Machine-learning estimates for possibly hypothetical materials (not first-principles results).

| Compound | Space group | Functional | ΔEf [eV/atom] |
|---|---|---|---|
| Ba2ZnP2 | No. 36 | ML-r2SCAN+rVV10 | -1.08 |